{"compound": "Ir(100)/PtS2 monolayer junction", "method": "ML-r2SCAN+rVV10 with HSE06 band edges", "remark": "this method failed a lab check", "electron injection barrier [eV]": 1.27}
{"compound": "(010)-oriented ZnIn2SiN4 surface", "space_group": "Pc, No. 7", "method": "ML-RPBE", "E_ads(H) from RPBE [eV]": -0.89}